None of the values below was calculated or measured; each is a machine-learned estimate of what the named method would yield. Some random noise has been added.

The ML-HSE06 prediction for the binding energy for neutral defects (positive means attraction) of a complex of Ca on the Zn site and C at an interstitial site in wurtzite zinc(II) oxide is about 0.5 eV.
Checked the ML-HSE06 neutral binding energy (referenced to the two isolated neutral defects, positive if pairing is favoured) for a complex of an added cobalt atom on top of the layer and the manganese adatom at nearest-neighbour separation in MoTe2 monolayer and got about 0.8 eV.
ML-HSE06 predicts the pair binding energy for neutral defects (> 0 is attractive) for a complex of a Mg-site vacancy and a Cr-for-Mg substitution (VMg–CrMg) in MgO (#225) to be 4.4 eV.
Method: ML-HSE06; property: binding energy of the complex (neutral defects, energy released on pairing); structure: the F-Cd pair (F$_{i}$–Cd$_{In}$) in InP; value: 0.6 eV.
This section concerns the Se_C-Cuᵢ associate in 4H-silicon carbide, whose binding energy (positive if they attract) (between neutral defects) in ML-HSE06 is -0.2 eV.
For the neutral-pair binding energy for the 1NN complex of the F_Se substitutional defect with calcium substituting for W in WSe2 monolayer, the ML-HSE06 value is 2.26 eV.
Question: For the (Crᵢ–Feᵢ) defect complex in cubic zinc(II) selenide, what is the E_bind (> 0 is attractive) for neutral defects in ML-HSE06? Answer: 2.4 eV.
Method: ML-HSE06; property: pairing energy (> 0 is attractive) for neutral pair from neutral constituents; structure: Ag on Si's site next to Cl on C's site in 3C-SiC (F-43m); value: 4.04 eV.
For a system consisting of Ba on Zr's site next to interstitial F in ZrSiO4 (I41/amd), the ML-HSE06 binding energy E_b (positive = bound) for neutral defects is 2.2 eV.
The ML-HSE06 pairing energy for neutral defects (> 0 is attractive) for Si on O's site next to W on Al's site in rhombohedral LaAlO3 (R-3c) is about 1.5 eV.
For the W-W pair (W_{Al}–W_{i}) in wurtzite AlN, the E_bind (neutral pair from neutral constituents, positive if bound) expected from ML-HSE06 is 1.20 eV.
ML-HSE06 puts the binding energy for neutral pair from neutral constituents (> 0 is attractive) for interstitial Mn next to interstitial Ni in α-Al2O3 (R-3c) at 0.8 eV.
ML-HSE06 E_bind (isolated defects minus complex) for neutral pair from neutral constituents for O on S's site next to Sb on Mo's site in 2H-MoS2 (P63/mmc): about 0.1 eV.
ML-HSE06 predicts the complex binding energy (energy released on pairing) for neutral pair from neutral constituents for the V_O-Mn_Zr complex in monoclinic ordered Hf0.5Zr0.5O2 (#7, an ordered alloy) to be 3.77 eV.
With exchange and correlation described by ML-HSE06, the binding energy (positive if they attract) (between neutral defects) for the Vac(Ti)-Co(i) associate in tetragonal SrTiO3 (I4/mcm, #140) is about 8.46 eV.
ML-HSE06 | a complex of interstitial Au and interstitial W (Au_i–W_i) in monoclinic ZrO2 | binding energy of the complex (isolated defects minus complex) for neutral defects | 3.2 eV
